compound	method	remark	predicted gap with tail states [eV]
a-Si0.83Mg0.17O0.953N0.584	ML-hybrid DFT (HSE06)	a learned potential made the glass	4.43